These calculated values have been blurred a little, so none is exact

approximate r2SCAN meta-GGA gives diffusion of interstitial Ar in monoclinic HfO₂ (neutral charge state) a migration energy barrier Em parallel to the (1 0 0) plane of 1.9 eV.
approximate HSE06 hybrid DFT gives the B-Sb pair (B_Ge–Sb_Ge) in Ge-I an Eb for B_Ge (q = -1) + Sb_Ge (q = +1) -> (B_Ge-Sb_Ge) (q = 0) (positive = bound) of 0.45 eV.
approximate HSE06 hybrid DFT predicts that diffusion of interstitial vanadium in bulk 2H-WS₂ (2+ charge state, unpaired electrons: 3) (remark: r2SCAN's barrier changed by -0.15 eV from the smaller supercell to the larger, so it may not be converged in the cell's size) has a migration energy barrier Em parallel to the (0 0 1) plane of 1.3 eV.
approximate HSE06 hybrid DFT predicts that the C-Ca pair (C_Ga–Ca_Ga) in α-GaN has an Eb for C_Ga (q = +1) + Ca_Ga (q = -1) -> (C_Ga-Ca_Ga) (q = 0) (positive = bound) of 2.18 eV.
approximate HSE06 hybrid DFT gives Au on Si's site next to interstitial Si in diamond cubic Si (Fd-3m) (remark: Au_Si–Si_i(+1) has rearranged away from the named sites) an Eb for Fermi level at the valence band maximum (positive = bound) of 2.44 eV.
approximate HSE06 hybrid DFT predicts that an oxygen–zirconium divacancy (V_O–V_Zr) in monoclinic ZrO₂ (remark: the host may rearrange around v_O–v_Zr(0)) has a transition level ε(0/−2) measured down from the CBM of 3.47 eV.
approximate HSE06 hybrid DFT gives the Si-vacancy pair (Si_Al–V_Al) in corundum (Al₂O₃) (remark: Si_Al–v_Al can rearrange into a lower defect; v_Al can rearrange into a lower defect) an Eb for neutral pair from neutral constituents (positive = bound) of 7 eV.
approximate r2SCAN meta-GGA gives diffusion of interstitial Ga in rocksalt MgO (3+ charge state) a three-dimensional migration energy of 0.76 eV.
approximate HSE06 hybrid DFT gives the O-vacancy pair (O_N–V_N) in 2H-AlN a transition level ε(−1/−2) measured from the VBM of 5.45 eV.
approximate HSE06 hybrid DFT predicts that the Si-O pair (Si_C–Oᵢ) in 4H-SiC (remark: the host may rearrange around Si_C–O_i(+4); Si_C–O_i(+4) may not be converged) has a transition level ε(+4/+2) measured from the VBM of 0.03 eV.
approximate HSE06 hybrid DFT predicts that the Mg-Si pair (Mg_C–Si_C) in C (Fd3̄m, No. 227) has a transition level ε(−1/−2) measured from the VBM of 4.5 eV.
approximate HSE06 hybrid DFT gives Ca on La's site next to Ca on La's site in rhombohedral LaAlO3 (R-3c) an Eb for Ca_La (q = -1) + Ca_La (q = 0) -> (Ca_La-Ca_La) (q = -1) (positive = bound) of -0.07 eV.